Values estimated by a neural network (not simulated directly):

Task: estimate the ML-r2SCAN with hybrid band edges result for the GaN–a-Sc0.9Zr0.1O0.94N0.4 interface (remark: a learned potential made the glass; this method failed a lab check).
Answer: band offset CBM(Sc0.9Zr0.1O0.94N0.4) − CBM(GaN) 1.0 eV

Task: estimate the ML-r2SCAN with hybrid band edges result for the GaN–a-Ge0.8Ta0.2O1.28N0.55 interface (remark: a learned potential made the glass; this method failed a lab check).
Answer: band offset CBM(Ge0.8Ta0.2O1.28N0.55) − CBM(GaN) 1.0 eV